| Formula | Space group | Method | Result |
|---|---|---|---|
| Pt2Cu4La3 | C2/m | ML-r2SCAN | interband ε2 (5 eV) 6.28 |
| Al3RuY4 | P4/mmm | ML-r2SCAN | wavelength (dip in reflectance) 441 nm |